Output of a DFT surrogate for materials that may not exist (not first-principles results).

With ML-r2SCAN+U, we obtain for KBa10NaMn4O16 [P-1] an estimated E$_{g}$ of 1.63 eV.